| crystal | space group | case | method | remark | result |
|---|---|---|---|---|---|
| Ca2IrCu3 | R-3m | - | ML-r2SCAN meta-GGA | - | intraband plasma frequency 3.88 eV |
| CaIn₂As₂P₃ | C2/m, No. 12 | - | ML-r2SCAN meta-GGA | - | rigidity modulus 30.1 GPa |
| Ag2HgSiS4 | Pc | S vacancy, in the growth that favours it most | ML-r2SCAN with HSE06 band edges | further charges may be stable | energy of defect formation with the Fermi level at the gap centre 1.24 eV |
| AuPd₂Ga | Immm, No. 71 | - | ML-r2SCAN meta-GGA | - | incompressibility 159 GPa |
| trigonal Ta₂C(011̄1) on rock-salt NiO(100) | - | - | ML-r2SCAN+rVV10 | this method failed a lab check | interfacial work of separation 2.68 J/m^2 |
| Ba₂Bi₂O₅ | P2₁/c, No. 14 | - | ML-r2SCAN meta-GGA | - | total (electronic + ionic) dielectric constant 34.3 |
| Be₂Sn₂As₃P | C2, No. 5 | carbon substitutional on phosphorus (CP) | ML-HSE06 hybrid DFT | further charges may be stable | (0/−) thermodynamic transition level above the valence band edge 0.02 eV |
| Ca₃CuNi₄(CrO₄)₈(100) slab | P1̄, No. 2 | - | ML-r2SCAN+U | - | IP 7.40 eV |
| Ag(111) coating on NaTaO₃(001) (orthorhombic perovskite type) | - | - | ML-r2SCAN+rVV10 | this method failed a lab check | interfacial work of separation 0.59 J/m^2 |
| junction between NaTaO₃ and Ag₀.₅Na₀.₅TaO₃, pseudomorphic on LaGaO₃(001) | - | - | an ML model of a dielectric-dependent hybrid+SOC | this method failed a lab check | valence band lineup (NaTaO₃ measured from Na₀.₅Ag₀.₅TaO₃) -0.88 eV |
| MgRhGa2 | Cmcm | (112) surface | ML-r2SCAN meta-GGA | - | surface energy σ 1.15 J/m^2 |
| strontium monosilicide | Cmcm, No. 63 | - | ML-r2SCAN meta-GGA | - | αV/3 at 300 K 13.7 ×10⁻⁶ K⁻¹ |
| cubic Ca(111) on cubic AcH₂(110) | - | - | ML-r2SCAN+rVV10 | this method failed a lab check | interfacial work of separation 0.96 J/m^2 |
| LiMo₂O₄Cl₅ | P1̄, No. 2 | temperature: 300 | ML-r2SCAN+rVV10 | - | mean κ_lat at 300 K with no phonon–isotope scattering (r2SCAN phonon BTE) 1.00 W/(m·K) |
| Y2SiGeAs4 | P6/mmm | (30-31) surface | ML-r2SCAN meta-GGA | - | surface energy σ 0.58 J/m^2 |
| cubic GaSb(110)/rhombohedral BiFeO₃(112̄0) junction | - | - | ML-r2SCAN+rVV10 with HSE06 band edges | - | valence band lineup (GaSb measured from BiFeO₃) 2.44 eV |
| Y₆Au₅Zn(010) slab | Cmmm, No. 65 | - | ML-RPBE | - | RPBE-calculated adsorption energy E_ads for CO -1.08 eV |
| Sc₂SnO₄ | P4₁22, No. 91 | missing scandium atom (VSc), optimal growth conditions for forming the defect | ML-r2SCAN with HSE06 band edges | further charges may be stable | energy of defect formation with the Fermi level at the gap centre 0.14 eV |
| amorphous gallium scandium zinc oxynitride (Sc/(Ga+Sc+Zn) = 0.14, Zn/(Ga+Sc+Zn) = 0.07, N/(N+O) = 0.3) | - | - | ML-r2SCAN meta-GGA | a learned potential made the glass | predicted Eg (with band tails) 2.48 eV |
| Fm-3m BaSe(100) on Pnma Sr2Ge(001) | - | - | ML-r2SCAN+rVV10 with HSE06 band edges | - | valence band lineup (BaSe measured from Sr₂Ge) -2.45 eV |
| distorted perovskite calcium hafnium sulfide | - | missing hafnium atom (VHf), optimal growth conditions for forming the defect | ML-r2SCAN with HSE06 band edges | further charges may be stable | energy of defect formation with the Fermi level at the gap centre 2.39 eV |
| Li₂BaAu₃(100) slab | Amm2, No. 38 | - | ML-r2SCAN+rVV10 | - | vacuum work function 3.08 eV |
| scandium arsenide(100) slab | Fm3̄m, No. 225 | - | ML-r2SCAN meta-GGA | - | DFT-r2SCAN adsorption energy of atomic chlorine -0.79 eV |
| YTa₂Sn₂S₃(103) slab | I4/mmm, No. 139 | - | ML-r2SCAN+rVV10 | - | surface energy σ 0.85 J/m^2 |
| ZnPdO₂ | P4₂/mmc, No. 131 | zinc–palladium anti-site defect pair, charge: 0 | ML-r2SCAN meta-GGA | - | swap energy ΔE_swap for two nearby atoms 0.73 eV |
| Cu₂Al₂TeSe₃ | C2, No. 5 | aluminum on the copper site (AlCu), optimal growth conditions for forming the defect | ML-r2SCAN with HSE06 band edges | further charges may be stable | energy of defect formation with the Fermi level at the gap centre 1.79 eV |
| Ru alloyed with O (T = 750 K) | - | - | ML-r2SCAN meta-GGA | - | grain-boundary segregation free energy ΔG_seg -1.43 eV |
| trigonal Ho₂O₂Se(0001)/tetragonal SnO₂(100) junction | - | - | ML-r2SCAN+rVV10 with HSE06 band edges | 4f levels left out | valence band lineup (Ho₂O₂Se measured from SnO₂) 2.82 eV |
| face-centered cubic silver | - | isolated Si impurity | ML-r2SCAN meta-GGA | - | solution energy relative to the elemental solute 0.88 eV |
| cubic BaZrO₃(100)/zircon-type YVO₄(110) junction | - | - | ML-r2SCAN+rVV10 with HSE06 band edges | - | valence band lineup (BaZrO₃ measured from YVO₄) 1.39 eV |
| rhombohedral RbHoO₂(101̄4) on cubic ThO₂(111) | - | - | ML-r2SCAN+rVV10 | this method failed a lab check | interfacial work of separation 0.83 J/m^2 |
| Mg₂In₃VS₈ | R3̄m, No. 166 | - | ML-r2SCAN meta-GGA | without LO-TO splitting | top zone-centre optical mode 365 cm-1 |